Estimates for ideal, clean interfaces

{"formula": "Pt(111) coating on Sc-terminated ScB₂(112̄1)", "xc": "ML-estimated r2SCAN+rVV10", "remark": "this method has passed no lab check, and failed one on pairs that react", "interface separation energy [J m-2]": 4.1}
{"formula": "Fm-3m Co(100) on Cmcm Pd3Te2(010)", "xc": "ML-estimated r2SCAN+rVV10", "work of separation per unit area [J m-2]": 2.7}